Rough figures, taken from calculations and perturbed at random.

In the approximate HSE06 description of Mg on Hf's site next to Y on Hf's site in monoclinic HfO2 (P21/c), the binding energy (positive if they attract) (between neutral defects) is 0.66 eV.
The approximate r2SCAN with HSE06 band edges number for the electron barrier of Zr2Pd deposited on aluminum nitride (0001) (remark: this method failed its lab check) is about 3.24 eV.
The approximate r2SCAN+rVV10 result for the work of separation of Fd-3m gadolinium titanate (100) grown on Fm-3m strontium oxide (100) is 1.41 J/m².
Based on approximate HSE06 + spin-orbit coupling, the segregation energy from the bulk for the B-for-Si substitution on the amorphous side of the Ti0.33(Si,Ge)0.67/Si0.5Ge0.5 junction (sample 4, site 7, local environment: 4 Ti, 2 Ge, 2 Si) is estimated at -0.7 eV.
Property: energy relative to the main interface site (in place of Si, in the third atomic layer of Si0.75Ge0.25); system: the Si/Si0.75Ge0.25(001) heterostructure with Tl replacing an interfacial Ge or Si atom (1.66×10¹⁴ per cm²) (remark: the alloy is an ordered stand-in); approximate HSE06 value: about 0.06 eV.
Within the approximate r2SCAN approximation, the shift of the band offsets (Ge less Si) for O as an interstitial at the interface of Ge on Si(110) (0.8×10¹⁴ per cm²) takes the value about -0.01 eV.
Density functional theory with approximate r2SCAN puts the migration barrier (in all three dimensions) for migration of the Ge_W–V_W pair in W (Im-3m, bcc) at 2.05 eV.
Q: What is the approximate r2SCAN upper bound on the migration barrier (within the (0 0 1) plane) for Sn hopping between interstitial positions in Ga2O3 (C2/m, β-phase, doubly positive)? A: about 2.15 eV.
For Pnma yttrium fluoride (101)/I4/mcm thallium indium diselenide (100), approximate r2SCAN+rVV10 with HSE06 band edges gives the valence offset (film less substrate) as about -6.14 eV.
